Sr2Cu2In (space group R-3m), (10-14) surface | ML-r2SCAN meta-GGA | γ_surf: 0.56 J/m^2
Eu2Y16CuSeS18 (space group #65), (100) face | ML-r2SCAN meta-GGA | γ_surf: 0.66 J/m^2
Bi3La2Se2 (space group #12), (10-1) face | ML-r2SCAN+rVV10 | γ_surf: 0.53 J/m^2
InCl2 (space group P-3m1), (11-20) surface | ML-r2SCAN+rVV10 | γ_surf: 0.16 J/m^2
Ba5Tl2At2 (space group #64), (401) face | ML-r2SCAN+rVV10 | γ_surf: 0.46 J/m^2
zinc selenate (space group #82), (112) face | ML-r2SCAN meta-GGA | γ_surf: 0.42 J/m^2
lead hexaselenohypodiphosphate (space group #148), (11-20) face | ML-r2SCAN+rVV10 | γ_surf: 0.32 J/m^2
FeAl2Ge (space group #11), (011) face | ML-r2SCAN meta-GGA | γ_surf: 1.17 J/m^2
Ag2ZnIn2S5 (space group I-42d), (105) surface | ML-r2SCAN meta-GGA | γ_surf: 0.50 J/m^2
Sr2AgNpO6 (space group #12), (31-1) face | ML-r2SCAN meta-GGA | γ_surf: 0.60 J/m^2
Nd3CuGeS7 (space group #173), (10-10) face | ML-r2SCAN meta-GGA | γ_surf: 0.70 J/m^2
PbVO3 (space group #87), (312) face | ML-r2SCAN+U | γ_surf: 0.54 J/m^2